# Properties predicted by machine learning (not calculations)

We ran ML-DFT-r2SCAN on SiScOxNy glass (Si:Sc = 74:26, O:N = 90:10) (remark: a learned potential made the glass) and found that its estimated bandgap energy with band tails included is 3.65 eV.
When crystalline Y on amorphous Al2O3 is calculated with ML-DFT-r2SCAN (remark: a learned potential made the glass; this method failed a lab check), the EWF is 3.32 eV.
When amorphous Sc0.6Al0.4O1.5 on monolayer WS2 is calculated with ML-r²SCAN with hybrid band edges (remark: a learned potential made the glass; this method failed a lab check), the conduction band offset (Sc0.6Al0.4O1.5 relative to WS2) is 2.28 eV.
We ran ML-DFT-r2SCAN on the crystalline Cu/a-ZrO2 interface, interfacial oxygen 4.5 nm⁻² (remark: a learned potential made the glass) and found that its work of separation W_sep without relaxation is 2.66 J/m².
When K vacancy (V_K) diffusion in KYTe2 [No. 194] (ion charge: 1, path: the easiest) is calculated with ML-r²SCAN+rVV10 on a learned potential's paths, the barrier height for migration is 0.76 eV.
When Cs2SiAg2Mo4O16 [No. 2] is calculated with ML-DFT-r2SCAN, the effective mass of electrons is 12.7 m0.
We ran ML-r²SCAN+rVV10 on BaGa2Te4 [No. 97] (remark: without LO-TO splitting) and found that its highest optical phonon frequency at Γ is 230 cm^-1.
We ran ML-DFT-r2SCAN on Nd7Tc7Ge2N8 [P-3m1] and found that its compression modulus is 173 GPa.
We ran ML-DFT-r2SCAN on the PbAl/a-ZrO2 interface (remark: a learned potential made the glass) and found that its work of separation W_sep without relaxation is 1.26 J/m².
We ran ML-r²SCAN+rVV10 on Ni0.73B0.03N0.09H0.15 glass (2.591 g/cm3) (remark: a learned potential made the glass) and found that its elastic modulus (E) is 184 GPa.
We ran ML-DFT-r2SCAN on the (10-4) facet of Ca3InTi2Si3O14F [No. 2] and found that its ionization energy is 6.76 eV.
We ran ML-DFT-r2SCAN on the (10-10) facet of ZnIrF6 [No. 163] (from the bulk band edges) and found that its ionization energy is 7.64 eV.
We ran ML-DFT-r2SCAN on NaHf2RuO7 [No. 19] and found that its optical permittivity ε_opt is 6.25.
We ran ML-DFT-r2SCAN on Sr3Lu2O6 [Cmce] and found that its enthalpy of formation is -3.32 eV atom⁻¹.
We ran ML-DFT-r2SCAN on LaBiGeO5 [No. 61] and found that its effective mass of electrons is 0.83 m0.
When Ni2RuAl [No. 225] is calculated with ML-DFT-r2SCAN (remark: without LO-TO splitting), the highest optical phonon frequency at Γ is 315 cm^-1.